Note: every value here is a machine-learned estimate of the named method's result; none was calculated or measured. Some random noise has been added.

Going by estimated HSE06 hybrid DFT, the total binding energy for the vacancy-centred BBeV cluster in diamond cubic silicon (Fd-3m) (remark: all defects neutral) should be about 2.4 eV.
With exchange and correlation described by estimated HSE06 hybrid DFT, the binding energy (positive if they attract) (between neutral defects) for the Ti-Fe pair (Tiᵢ–Feᵢ) in silicon-I is 1.7 eV.
For the binding energy (positive if they attract) (between neutral defects) for a complex of zirconium at a substitutional site and a gold interstitial in Si (elemental silicon), the estimated HSE06 hybrid DFT value is about 2.76 eV.
Within estimated HSE06 hybrid DFT, the binding energy of the complex for neutral pair from neutral constituents (energy cost of separating the pair) for the B–Sn complex (B<sub>i</sub>–Sn<sub>Ge</sub>) in α-Ge comes to 0.4 eV.
Within the estimated HSE06 hybrid DFT approximation, the Eb (neutral pair from neutral constituents, isolated defects minus complex) for a nearest-neighbor Ti_Ge–Al_i pair in diamond-cubic Ge (Fd-3m, #227) takes the value about 1.5 eV.
The estimated HSE06 hybrid DFT value of the association energy (positive if bound) for neutral pair from neutral constituents for the zinc–zinc complex (Znᵢ–Znᵢ) in zinc-blende SiGe (atomically ordered alloy) is 1.00 eV.
For the stepwise interstitial binding energy for tantalum at an interstitial site bound to a complex of one vacancy and four As on adjoining lattice sites in diamond-cubic Ge (Fd$\bar{3}$m) (remark: all defects neutral), the estimated HSE06 hybrid DFT value is 2.0 eV.
Estimated HSE06 hybrid DFT | the niobium–fluorine complex (Nb_Ge–Fᵢ) in zinc-blende SiGe (ordered alloy phase) | complex binding energy (energy cost of separating the pair) for neutral defects | 2.2 eV
Within the estimated HSE06 hybrid DFT approximation, the total binding energy for a monovacancy with two Sn and two P substituted in its first shell in diamond-cubic Ge (remark: all defects neutral) takes the value about 3.9 eV.
For the complex formed when one palladium atom in an interstitial position joins a vacancy decorated with one C on adjacent substitutional sites in α-Ge (remark: all defects neutral), the estimated HSE06 hybrid DFT binding energy of the added interstitial is about 3.5 eV.
At the estimated HSE06 hybrid DFT level, the E_bind (> 0 is attractive) for neutral defects for B on Ge's site next to Zr on Ge's site in zinc-blende SiGe (F-43m, an ordered alloy) is 0.3 eV.
Our estimated HSE06 hybrid DFT estimate of the interstitial-to-cluster binding energy for one silver atom in an interstitial position attached to the Be3V complex in elemental silicon (remark: all defects neutral) is 3.6 eV.
